Estimates from a network trained on simulations for possibly hypothetical materials (not calculations).

Cd$_{2}$ZrO$_{4}$ (cadmium zirconium oxide) in No. 12, (100) surface plane by ML-r²SCAN → estimated surface gap 2.2 eV
SrK$_{2}$Se$_{2}$O$_{8}$(0001) in No. 166 by ML-r²SCAN → estimated surface gap 4.7 eV